Estimates, from a fitted model

ML-estimated atomic volume [Å³]
CsIn₂Se₃I [F4̄3m, No. 216] 36.3
Na12Co3SnClO12 14.25
Nd₆RhBr₁₀ 33.0
AgHFeSO₅ 11.55
LaPSe₄ 27.7
MnSb12O20 16.24
Ba₃Sc₂WO₉ 13.97
Sr₅Ta₁.₂₄Nb₂.₇₆O₁₅ 13.33